Surrogate-model predictions

bixbyite In$_2$O$_3$, scandium-sulfur pair (Sc$_{\mathrm{In}}$–S$_{\mathrm{O}}$)
functional: estimated hybrid DFT (HSE06)
binding energy of the complex (energy cost of separating the pair) for (S$_{\mathrm{O}}$-Sc$_{\mathrm{In}}$)$^{••••}$ from S$_{\mathrm{O}}^{••••}$ + Sc$_{\mathrm{In}}^{×}$: 0.49 eV

C-type Y$_2$O$_3$, chlorine-tin pair (Cl$_{\mathrm{i}}$–Sn$_{\mathrm{Y}}$)
functional: surrogate hybrid DFT (HSE06)
binding energy of the complex (energy cost of separating the pair) for (Sn$_{\mathrm{Y}}$-Cl$_{\mathrm{i}}$)′′ from Sn$_{\mathrm{Y}}$′ + Cl$_{\mathrm{i}}$′: 0.21 eV

4H-SiC (P6$_3$mc, hexagonal), titanium-nitrogen pair (Ti$_{\mathrm{C}}$–N$_{\mathrm{C}}$)
functional: surrogate hybrid DFT (HSE06)
remark: shallow levels aren't counted
(2+/3+) thermodynamic transition level above the valence band edge: 0.06 eV

α-quartz SiO$_2$ (P3$_2$21, trigonal), germanium-gallium pair (Ge$_{\mathrm{Si}}$–Ga$_{\mathrm{O}}$)
functional: surrogate hybrid DFT (HSE06)
binding energy of the complex (energy cost of separating the pair) for (Ga$_{\mathrm{O}}$-Ge$_{\mathrm{Si}}$)$^{•}$ from Ga$_{\mathrm{O}}^{•}$ + Ge$_{\mathrm{Si}}^{×}$: 1.14 eV

alpha-SnO, defect pair of vanadium in an interstitial position and magnesium replacing tin
functional: estimated hybrid DFT (HSE06)
binding energy of the complex (energy cost of separating the pair) for (Mg$_{\mathrm{Sn}}$-vanadium$_{\mathrm{i}}$)$^{•}$ from Mg$_{\mathrm{Sn}}$′′ + vanadium$_{\mathrm{i}}^{•••}$: 2.28 eV

wurtzite AlN (P63mc), Sn on Al's site next to a vacancy of Al
functional: ML-hybrid DFT (HSE06)
binding energy of the complex (energy cost of separating the pair) for (Sn$_{\mathrm{Al}}$-V$_{\mathrm{Al}}$)$^{×}$ from Sn$_{\mathrm{Al}}^{•}$ + V$_{\mathrm{Al}}$′: 1.05 eV

monoclinic ZrO2 (P21/c), B on Zr's site next to N on O's site
functional: estimated hybrid DFT (HSE06)
binding energy of the complex (energy cost of separating the pair) for Fermi level at the host's own trapped hole's level: 3.36 eV

InP, Al$_{\mathrm{i}}$ diffusion, q=+3
functional: ML-predicted DFT (r2SCAN)
migration barrier: 1.4 eV